The following values are all machine-learning estimates of the named functional's results, rather than calculations or measurements. Some random noise has been added.

Density functional theory with ML-estimated DFT-HSE06 puts the binding energy E_b (neutral pair from neutral constituents, positive if bound) for the selenium–platinum complex (Se_Ge–Ptᵢ) in diamond-cubic germanium at about 1.1 eV.
Note that the ML-estimated DFT-HSE06 total vacancy-dopant binding energy for a monovacancy with one Sn and three Mg substituted in its first shell in silicon (Si) (remark: all defects neutral) is 5.9 eV.
Question: For Ge containing the N_i defect attached to a vacancy whose nearest neighbours include one Si, what is the trap binding energy (last interstitial only, all species neutral, positive if trapped) in ML-estimated DFT-HSE06? Answer: 3.3 eV.
Next is the (B$_{Ge}$ + Ag$_{i}$) complex in zinc blende SiGe (ordered alloy), where ML-estimated DFT-HSE06 puts the E$_b$ (neutral defects, positive means attraction) at 1.2 eV.
[ML-estimated DFT-HSE06] The E<sub>b</sub> (> 0 is attractive) for neutral defects for a complex of In incorporated on the Si sublattice and Au incorporated on the Si sublattice in zinc blende Si<sub>0.5</sub>Ge<sub>0.5</sub> (chemically ordered alloy) is 0.84 eV.
The predicted E$_{bind}$ (neutral pair from neutral constituents, positive = bound) for a Pd interstitial defect adjacent to a Ru-on-Si substitution in zinc-blende SiGe (F-43m, an ordered alloy), using ML-estimated DFT-HSE06, is 1.2 eV.
For reference, the ML-estimated DFT-HSE06 pairing energy (energy released on pairing) for neutral pair from neutral constituents for Sb on Ge's site next to interstitial Al in zinc-blende SiGe (F-43m, an ordered alloy) is 0.5 eV.
Q: What is the ML-estimated DFT-HSE06 stepwise interstitial binding energy for an interstitial Cu atom bound to a vacant site bordered by three Sb in substitutional positions in Ge (germanium) (remark: all defects neutral)? A: about 2.68 eV.
With exchange and correlation described by ML-estimated DFT-HSE06, the interstitial trapping energy (energy before capture minus energy after, neutral charge states throughout) for interstitial W added to a vacant site bordered by three Al in substitutional positions in diamond-cubic germanium (Fd-3m) is 3.6 eV.
The value we adopt for the ML-estimated DFT-HSE06 interstitial trapping energy (energy before capture minus energy after, neutral charge states throughout) of diamond cubic Si (Fd3̄m) containing an interstitial Al atom attached to a cluster of one Mg substituted next to a vacancy is about 3.68 eV.
We consider Ag on Ge's site next to interstitial H in zinc-blende SiGe (F-43m, an ordered alloy), for which the ML-estimated DFT-HSE06 pair binding energy (> 0 is attractive) for neutral defects is 1.18 eV.
